Surrogate-model predictions for possibly hypothetical materials (not calculations).

formula; symmetry; case; functional; remark; result
CuP5; I4/mcm; neutral point defect v_P, P-rich growth conditions; ML-r2SCAN; -; formation energy E_f 1.19 eV
crystalline WAgC2/a-ZrO2 interface, with 4.5 O/nm² at the interface; -; -; ML-r2SCAN; "a learned potential made the glass; this method failed a lab check"; effective metal work function 4.23 eV
Nb(110)/In2O3(0001) (corundum type); -; -; ML-r2SCAN+rVV10 with HSE06 band edges; -; electron barrier height -0.74 eV
Ga4In5Al2; P-3; -; ML-r2SCAN; -; incompressibility 49.3 GPa